formula & space group & case & method & remark & trap level E_t − E_v (+/0) [eV] \\
\hline
Ba2CeS4 & Pbam, orthorhombic & barium vacancy defect (VBa) & ML-r²SCAN+rVV10 with HSE06 band edges & further charges may be stable & 0.71 \\